Surrogate-model predictions

{"formula": "InGaZnO4", "sg": "P2/m, monoclinic", "case": "H interstitial paired with a Ta-for-Zn substitution, ordered arrangement of the alloy atoms", "xc": "estimated HSE06 hybrid DFT", "pairing energy (isolated defects minus complex) for neutral pair from neutral constituents [eV]": -0.16}
{"formula": "baddeleyite-type HfO2", "case": "Ti-for-Hf substitution paired with a K-for-Hf substitution", "xc": "ML-HSE06 hybrid DFT", "remark": "shallow levels aren't counted", "(-3/-1) CTL above the VBM [eV]": 1.93}
{"formula": "zincblende GaP", "sg": "F-43m, cubic", "case": "In-for-Ga substitution paired with a Ge-for-Ga substitution", "xc": "ML-HSE06 hybrid DFT", "pairing energy (isolated defects minus complex) for Fermi energy at mid-gap [eV]": 0.02}
{"formula": "zincblende GaAs", "sg": "F-43m, cubic", "case": "Cl interstitial paired with a vacancy on the As sublattice", "xc": "ML-HSE06 hybrid DFT", "remark": "shallow levels aren't counted", "(-2/-1) CTL above the VBM [eV]": 1.21}
{"formula": "diamond cubic Si", "sg": "Fd-3m", "case": "interstitial Cu next to interstitial H", "xc": "ML-estimated HSE06 hybrid DFT", "pairing energy (isolated defects minus complex) for Cu_{i}^{+1} + H_{i}^{+1} -> (Cu_{i}–H_{i})^{+2} [eV]": -0.21}
{"formula": "α-Al2O3", "case": "Mn interstitial paired with a vacancy on the Al sublattice", "xc": "surrogate HSE06 hybrid DFT", "remark": "shallow levels aren't counted", "(-2/-1) CTL above the VBM [eV]": 4.9}
{"formula": "rocksalt MgO", "case": "Ni interstitial paired with a Zr-for-Mg substitution", "xc": "surrogate HSE06 hybrid DFT", "pairing energy (isolated defects minus complex) for Zr_{Mg}^{+2} + Ni_{i}^{+2} -> (Zr_{Mg}–Ni_{i})^{+4} [eV]": -1.85}
{"formula": "2H-WS2", "case": "Re-for-W substitution paired with a B-for-W substitution", "xc": "ML-estimated HSE06 hybrid DFT", "pairing energy (isolated defects minus complex) for Fermi energy at the valence band edge [eV]": 0.33}
{"formula": "C", "sg": "Fd-3m", "case": "Al on C's site next to Ga on C's site", "xc": "ML-predicted HSE06 hybrid DFT", "remark": "shallow levels aren't counted", "(0/+1) CTL above the VBM [eV]": 0.74}
{"formula": "β-Si3N4", "case": "Zr-for-Si substitution paired with a P-for-N substitution", "xc": "ML-predicted HSE06 hybrid DFT", "remark": "shallow levels aren't counted", "(0/+1) CTL above the VBM [eV]": 1.27}
{"formula": "garnet Y3Al5O12", "sg": "Ia-3d, cubic", "case": "In hopping between interstitial positions, singly positive", "xc": "ML-predicted HSE06 hybrid DFT", "migration barrier [eV]": 0.78}
{"formula": "zincblende ZnSe", "sg": "F-43m, cubic", "case": "Ti hopping between interstitial positions, net charge 0", "xc": "surrogate HSE06 hybrid DFT", "migration barrier [eV]": 1.2}